Estimates, from a fitted model

For each compound: ML-estimated thermal conductivity k [W/(m K)]; ML-estimated nanoindentation hardness [GPa]
Si3Br0.7N3.01O0.22, 9.8 12.9
Sr₄La₃GdO₁₀, 1.14 5.4
Sr₂BF₇, 1.65 2.33
CeOs₄Li₁₂, 14.2 2.15
CaAl₂Te₄, 1.14 1.62
YbBe₂As₂, 7.2 7.4
Pd₀.₇Ir₀.₃, 77 1.13
K₃O₈P₂Y [P2₁], 1.64 3.31